Predictions of a model fitted to DFT (not calculations):

| formula | space group | functional | surface energy per unit area [J/m²] |
|---|---|---|---|
| rhombohedral RbTeI3(20-25) surface | R3m, rhombohedral | ML-DFT-r2SCAN | 0.08 |